# A fitted model's guesses for real and hypothetical materials

Compound & Space group & Theory & m$_e$* [m₀] \\
\hline
S$_5$H$_6$FN$_3$O$_3$ & P2$_1$/m & ML-r2SCAN+rVV10 & 3.4 \\
Ga$_{12}$Pb$_5$Se$_9$O$_{50}$ & C2/c & ML-r²SCAN & 1.19 \\
Tl$_8$Si$_5$SnBi$_2$Te$_6$ & C2/c & ML-r2SCAN+rVV10 & 0.272 \\
Na$_3$In$_6$Si$_3$Te$_6$P$_7$ & I$\bar{4}$m2 & ML-HSE06 with spin-orbit coupling where it matters, over all directions & 0.202 \\
HgV$_2$O$_2$F$_8$ & P$\bar{1}$ & ML-r2SCAN+rVV10 & 8.8 \\
mercury zinc selenide (Hg$_3$ZnSe$_4$) & P$\bar{4}$3m & ML-r2SCAN+rVV10 & 0.050 \\
RbAcYTlTe$_4$ & P$\bar{3}$m1 & ML-r2SCAN+rVV10 & 0.70 \\
aluminum gold nitride (AlAuN$_2$) & I$\bar{4}$2d & ML-r²SCAN & 0.34 \\
Th$_2$PSeSb & P3m1 & ML-r²SCAN & 0.45 \\
Cs$_2$SnGe$_3$O$_9$ & P6$_3$/m & ML-r²SCAN & 0.39 \\
Rb$_5$BiO$_4$F$_2$ & Amm2 & ML-r2SCAN+rVV10 & 0.80 \\
yttrium indium oxide (YInO$_3$) & Pnma & ML-HSE06 with spin-orbit coupling where it matters, over all directions & 0.40 \\
TlBaPS$_4$ & P2$_1$/m & ML-r2SCAN+rVV10 & 0.65 \\
rubidium lead gold fluoride (Rb$_4$PbAu$_2$F$_{14}$) & P2$_1$2$_1$2 & ML-r²SCAN & 6.8 \\
Hf$_2$O(SO$_4$) & C2/m & ML-r²SCAN & 1.16 \\
intermetallic NaSrBi & P$\bar{3}$1m & ML-r2SCAN+rVV10 & 0.098 \\
radium magnesium niobium oxide (Ra$_3$MgNb$_2$O$_9$) & P$\bar{3}$m1 & ML-r²SCAN & 1.03 \\
NaGaSi$_2$O$_6$ & I$\bar{4}$ & ML-r²SCAN & 0.51 \\
potassium niobium bromide (K$_3$Nb$_2$Br$_9$) & P6$_3$/mmc & ML-r2SCAN+rVV10 & 7.7 \\
barium aluminum telluride (Ba$_2$Al$_2$Te$_5$) & R$\bar{3}$c & ML-r2SCAN+rVV10 & 0.90 \\
barium aluminum selenide (Ba$_7$Al$_2$Se$_9$) & P312 & ML-r²SCAN & 0.81 \\
Cs$_6$Pu$_9$Hf$_3$Cu$_4$Si$_3$O$_{44}$ & P$\bar{1}$ & ML-r²SCAN & 9.9 \\
magnesium cerium vanadium sulfide (MgCe$_3$V$_5$S$_{16}$) & P1 & ML-r2SCAN+U & 10.3 \\
calcium manganese chloride (Ca$_3$MnCl$_8$) & P4$_2$/mnm & ML-r2SCAN+U+rVV10 & 3.2 \\